| Formula | Space group | Theory | Estimated energy gap [eV] |
|---|---|---|---|
| Li<sub>2</sub>SnSe<sub>3</sub> | Cmc2<sub>1</sub> | ML-DD-RSH-CAM | 3.15 |